Estimates, from a fitted model

ML-estimated lattice constant [Å]
K3Ho3Te2S12 (Ia-3d, no. 230) | 8.45
P42/mmc RuH8FePd2 | 4.848
EuNi2Sn2 (I4/mmm, no. 139) | 4.372
NdMnSbS (P4/nmm, no. 129) | 4.291
CaNiO3 (Pm-3m, no. 221) | 4.150
tantalum monosulfide (P-6m2, no. 187) | 3.192
H2MnO4 (P-62m, no. 189) | 7.48
Sr2CuO3FeP (P4/nmm, no. 129) | 3.904